interface of ZnₓCd₁₋ₓSe (x = 0.4375) with Zn₀.₄₃₇₅Cd₀.₃₁₂₅Mg₀.₂₅S₀.₁₂₅Se₀.₈₇₅, coherently strained to (001)-oriented Zn₀.₄₃₇₅Cd₀.₅₆₂₅Se by ML-HSE06 + spin-orbit coupling (remark: this method failed a lab check) -> conduction band step from Zn₀.₄₃₇₅Cd₀.₅₆₂₅Se to Zn₀.₄₃₇₅Cd₀.₃₁₂₅Mg₀.₂₅S₀.₁₂₅Se₀.₈₇₅ 0.3 eV
In₂Cu₈Zn in No. 12, Cu/In site exchange, charge: 0 by ML-r2SCAN -> ΔE for site exchange of a nearby atom pair 0.3 eV
K₄CdSbAs in No. 160, potassium self-interstitial (Kᵢ) by ML-r2SCAN+rVV10 with HSE06 band edges (remark: further charges may be stable) -> charge-state transition level (1+/0) referenced to the VBM 1.2 eV
Fe₅Rh₆Pt in No. 65 by ML-r2SCAN -> plasma energy ħω_p (r2SCAN) 4.4 eV